# Output of a DFT surrogate for real and hypothetical materials

At the ML-r2SCAN level, the interface between Ti2Pd and Ge(100) shows an interfacial energy γ of 0.17 J m-2.
According to an ML model of the study of adsorption in HSE06 (starting from r²SCAN's structures), the (10-17) facet of PtCu6 (R-3m) has a HSE06 adsorption energy of H of -0.49 eV.
At the ML-r2SCAN level, a dilute Ba solute in Hf (Im-3m) shows an enthalpy of dissolution of the solute from its elemental form of 2.86 eV.
According to ML-r2SCAN, one tin and one silicon atom with their lattice sites swapped in ordered Sn0.5Si0.5O2 (P3_121) (charge: 0) has a formation energy of a close antisite pair of 1.95 eV.
According to ML-r²SCAN+rVV10 with HSE06 band edges, the CdP2(100) [Pna2_1]/RbYS2(10-11) [R-3m] interface has a VBM of CdP2 relative to RbYS2 of 1.40 eV.
At the ML-r2SCAN level, the interface between crystalline MoAgN2 and amorphous Al2O3 (remark: a learned potential made the glass; this method failed a lab check) shows an effective workfunction Φ_eff of 4.21 eV.
According to ML-RPBE, the (110) facet of Sr3SeO6 (Cmc2_1) has a RPBE adsorption energy of Cl of -0.17 eV.
At the ML-r²SCAN+rVV10 on a learned potential's paths level, Al migration by the vacancy mechanism in GaAlAs2 (I-42d) (charge: 3, path: the easiest) shows a migration energy barrier of 1.86 eV.